Rough figures, taken from calculations and perturbed at random

[approximate HSE06] hexagonal GeO2, pair made of a missing O atom and an Y substitutional on Ge (remark: Y_Ge can rearrange into a lower defect): association energy (Y_Ge⁻ + V_O²⁺ -> (Y_Ge–V_O)⁺, positive if bound) = 2.49 eV